Rough figures, taken from calculations and perturbed at random

We ran approximate DFT-r2SCAN on N migration by the interstitial mechanism in SiC (P63mc) (4H, charge -1) and found that its migration barrier (within the (0 0 1) plane) is 2.48 eV.
When substitutional W on the Hf site adjacent to substitutional Sc on the Hf site (WHf–ScHf) in HfZrO4 (Pc, No. 7) (ordered alloy) is calculated with approximate DFT-HSE06, the binding energy (positive if they attract) (Sc_Hf(-1) + W_Hf(0) → Sc_Hf–W_Hf(-1)) is -0.05 eV.
When Ag hopping between interstitial positions in diamond-cubic C (q = +1) is calculated with approximate DFT-HSE06, the migration barrier (in all three dimensions) is 3.87 eV.
When migration of the W_Hf–V_Hf pair in polar orthorhombic HfO2 (q = -2) is calculated with approximate DFT-r2SCAN, the migration barrier (along [1 0 0]) is 3.19 eV.
We ran approximate DFT-HSE06 on Ca on Zr's site next to N on O's site in monoclinic ZrO2 (P21/c) (remark: Ca_Zr–N_O(-1) has rearranged away from the named sites; the host may rearrange around Ca_Zr–N_O(-1)) and found that its transition level above valence band (-1/-3) is 2.59 eV.
We ran approximate DFT-HSE06 on a W vacancy adjacent to substitutional Mo on the W site (VW–MoW) in 2H-WSe2 and found that its transition level above valence band (-2/-3) is 1.24 eV.
We ran approximate DFT-HSE06 on an Al vacancy adjacent to substitutional Zn on the Al site (VAl–ZnAl) in corundum (Al2O3) (remark: Zn_Al–v_Al(+2) can rearrange into a lower defect; Zn_Al–v_Al(+1) can rearrange into a lower defect; Zn_Al–v_Al can rearrange into a lower defect) and found that its transition level above valence band (+2/+1) is 0.4 eV.
When F at an interstitial site adjacent to substitutional Fe on the Ga site (F_i–Fe_Ga) in wurtzite GaN is calculated with approximate DFT-HSE06 (remark: Fe_Ga–F_i can rearrange into a lower defect; F_i can rearrange into a lower defect), the binding energy (positive if they attract) (between neutral defects) is 0.99 eV.
We ran approximate DFT-HSE06 on substitutional Si on the In site adjacent to substitutional S on the P site (SiIn–SP) in ZB InP and found that its binding energy (positive if they attract) (Fermi level at the conduction band's bottom) is -0.69 eV.
When a native Si interstitial adjacent to substitutional In (Si_i–In_Si) in Si-I is calculated with approximate DFT-HSE06, the binding energy (positive if they attract) (Fermi level at the conduction band's bottom) is 0.82 eV.
When substitutional Sc on the Mg site adjacent to substitutional B on the Mg site (ScMg–BMg) in periclase (MgO) is calculated with approximate DFT-HSE06, the binding energy (positive if they attract) (B_Mg(0) + Sc_Mg(+1) → B_Mg–Sc_Mg(+1)) is 0.34 eV.
When substitutional Ge on the Al site adjacent to substitutional C on the N site (GeAl–CN) in wurtzite AlN is calculated with approximate DFT-HSE06, the transition level above valence band (0/-2) is 5.27 eV.
We ran approximate DFT-HSE06 on an O vacancy adjacent to substitutional Sb on the Sn site (VO–SbSn) in tetragonal rutile SnO2 and found that its binding energy (positive if they attract) (between neutral defects) is 1.04 eV.
We ran approximate DFT-HSE06 on C on O's site next to Mo on In's site in bixbyite In2O3 (Ia-3) (remark: the host may rearrange around C_O–Mo_In(+8); C_O–Mo_In(+8) may not be converged; C_O–Mo_In(+6) has rearranged away from the named sites; C_O–Mo_In(+6) may not be converged; the host may rearrange around C_O–Mo_In(+6); a level of C_O–Mo_In may be missing) and found that its transition level above valence band (+8/+6) is -0.04 eV.
We ran approximate DFT-r2SCAN on migration of the Fe_Sc–V_Sc pair in bixbyite Sc2O3 (q = -3, unpaired electrons: 5) and found that its migration barrier (in all three dimensions) is 2.5 eV.
When substitutional C on the Si site adjacent to substitutional C on the N site (CSi–CN) in beta-Si3N4 is calculated with approximate DFT-HSE06, the binding energy (positive if they attract) (C_N(0) + C_Si(0) → C_N–C_Si(0)) is 1.07 eV.
When Ga hopping between interstitial positions in garnet Y3Al5O12 (q = +1) is calculated with approximate DFT-r2SCAN, the migration barrier (in all three dimensions) is 0.5 eV.
When substitutional P adjacent to substitutional P (PGe–PGe) in Ge-I is calculated with approximate DFT-HSE06, the binding energy (positive if they attract) (Fermi level at the conduction band's bottom) is 0.32 eV.
We ran approximate DFT-HSE06 on substitutional N on the O site adjacent to substitutional Cl on the O site (NO–ClO) in β-Ga2O3 and found that its transition level above valence band (+2/+1) is 1.27 eV.
We ran approximate DFT-HSE06 on a Ti vacancy adjacent to substitutional Nb on the Ti site (VTi–NbTi) in anatase TiO2 (I4_1/amd, No. 141) (remark: the host may rearrange around Nb_Ti–v_Ti(+1)) and found that its transition level below conduction band (+1/-3) is 1.89 eV.
We ran approximate DFT-r2SCAN on vanadium hopping between interstitial positions in ordered zincblende SiGe (q = 0, unpaired electrons: 1) (remark: If the spin changes on the way, to 5 unpaired electrons, the barrier in r2SCAN could be as low as 0.89 eV; If the spin changes on the way, to 5 unpaired electrons, the barrier in HSE06 could be as low as 0.68 eV; If the spin changes on the way, to 3 unpaired electrons, the barrier in r2SCAN could be as low as 1.07 eV; If the spin changes on the way, to 3 unpaired electrons, the barrier in HSE06 could be as low as 0.86 eV) and found that its migration barrier (in all three dimensions) is 1.39 eV.
We ran approximate DFT-HSE06 on H at an interstitial site adjacent to substitutional Ta on the Mo site (H_i–Ta_Mo) in molybdenite (MoS2) (P6_3/mmc, No. 194) and found that its transition level below conduction band (0/-1) is 0.24 eV.